{"compound": "YIrCuAl5", "space_group": "Imm2", "method": "ML-r2SCAN meta-GGA", "largest intraband plasma frequency [eV]": 5.17}
{"compound": "orthorhombic Nb₅Ru₆B", "space_group": "Cmmm", "method": "ML-r2SCAN meta-GGA", "largest intraband plasma frequency [eV]": 4.59}